Surrogate-model predictions

Crystal  Functional  Remark  W<sub>sep</sub> [J/m^2]
P41212 Ti5Si4(101) on Pnnm RuSb2(101)  estimated r2SCAN+rVV10  this method failed a lab check: work of separation  2.76
Fm-3m Rb2SnCl6(111) on Fd-3m C(110)  estimated r2SCAN+rVV10  -  0.3
Ca(001) on B-ended MgB2(10−14) (aluminium diboride structure)  estimated r2SCAN+rVV10  this method has passed no lab check, and failed one on pairs that react  1.92
TaB(010)/BAsO<sub>4</sub>(100) stack  estimated r2SCAN+rVV10  this method failed a lab check: work of separation  3.63
AgBr(100)/MgTa<sub>2</sub>O<sub>6</sub>(100) stack  estimated r2SCAN+rVV10  -  0.43
Cmcm YGe3(010) on F-43m AlP(100)  estimated r2SCAN+rVV10  this method failed a lab check: work of separation  2.48
PdCoO<sub>2</sub>(01−12) covered by Al(111)  estimated r2SCAN+rVV10  this method has passed no lab check, and failed one on pairs that react  2.57
ZnF<sub>2</sub>(100) covered by Rh(111)  estimated r2SCAN+rVV10  this method has passed no lab check, and failed one on pairs that react  0.64
P42/n Hf3Ge(100) on R-3m NaLuS2(10-14)  estimated r2SCAN+rVV10  this method failed a lab check: work of separation  1.54
Nb<sub>3</sub>Sn(100)/Dy(0001) stack  estimated r2SCAN+rVV10  -  2.96
Pd(111) on LaScO3(010) (orthorhombic perovskite structure)  estimated r2SCAN+rVV10  this method failed a lab check: a work of adhesion's change between two substrates  1.44
Fm-3m PbSe(100) on Cmce Ba2PdF6(100)  estimated r2SCAN+rVV10  -  0.75
Hf<sub>3</sub>Ge(100)/Sr<sub>4</sub>P<sub>2</sub>O(001) stack  estimated r2SCAN+rVV10  this method failed a lab check: work of separation  1.55
rhombohedral CuAlO<sub>2</sub>(01-12)/TiNiSn(110) stack  estimated r2SCAN+rVV10  -  1.76
Ti<sub>3</sub>SiC<sub>2</sub>(0001)/BaAl<sub>2</sub>Te<sub>4</sub>(100) stack  estimated r2SCAN+rVV10  this method failed a lab check: work of separation  2.19
TaB(010)/SnF<sub>4</sub>(001) stack  estimated r2SCAN+rVV10  this method failed a lab check: work of separation  2.32
α-W(110)/TaNi<sub>3</sub>(001) stack  estimated r2SCAN+rVV10  -  5.14
Ta<sub>2</sub>Si(211)/B<sub>4</sub>C(010) stack  estimated r2SCAN+rVV10  this method failed a lab check: work of separation  4.76
Pna21 BeSiN2(010) on R-3c GaBO3(10-11)  estimated r2SCAN+rVV10  -  2.19
Pbcn Mo2C(010) on Pm-3n W(110)  estimated r2SCAN+rVV10  -  5.57
Pd(100)/Co<sub>2</sub>MnAl(100) stack  estimated r2SCAN+rVV10  -  5.43
Pd(110)/Na<sub>2</sub>HgO<sub>2</sub>(110) stack  estimated r2SCAN+rVV10  this method failed a lab check: work of separation  1.33
LiF(100)/RuSe<sub>2</sub>(100) stack  estimated r2SCAN+rVV10  -  0.28
Nb<sub>3</sub>S<sub>4</sub>(10-10)/TaRu(111) stack  estimated r2SCAN+rVV10  -  2.52